These calculated values have been blurred a little, so none is exact.

Based on approximate r2SCAN, the energy on the substitutional site in the first atomic layer of Si relative to the main interface site for Te in place of Ge or Si at the interface of Si0.75Ge0.25 on Si(110) (1.19×10¹⁴ per cm²) (remark: the alloy is an ordered stand-in) is estimated at 0.1 eV.
For the (La_{Hf} + N_{O}) complex in baddeleyite-type hafnium oxide (remark: the host may rearrange around La_Hf–N_O(+3)), the complex binding energy (La_{Hf}^{-1} + N_{O}^{+4} → (La_{Hf}-N_{O})^{+3}, positive means attraction) at the approximate r2SCAN level of theory is about 1.3 eV.
The table lists the approximate r2SCAN+rVV10 with HSE06 band edges VBM of Ho2O2Se relative to BN for P-3m1 Ho2O2Se(01-11) on F-43m BN(110) (remark: 4f levels left out) as about 1.2 eV.
The approximate HSE06 data give the dopant energy at the interface relative to that in bulk GaN for O in place of N at the interface of In0.25Ga0.75N on GaN(0001) (2.85×10¹⁴ per cm²) as about -0.52 eV.
The approximate r2SCAN number for the complex binding energy (C_{O}^{0} + F_{i}^{-1} → (C_{O}-F_{i})^{-1}, positive means attraction) of C on O's site next to interstitial F in α-quartz SiO2 (P3221) (remark: C_O–F_i can rearrange into a lower defect; F_i can rearrange into a lower defect) is about 1.11 eV.
